Predictions of a model fitted to DFT for possibly hypothetical materials (not simulated directly).

Task: estimate the ML-r²SCAN with HSE06's shift result for amorphous Al61Zr17Hf13Si9 oxide (remark: a learned potential made the glass; this method failed a lab check).
Answer: predicted band gap energy by the Tauc method 5.6 eV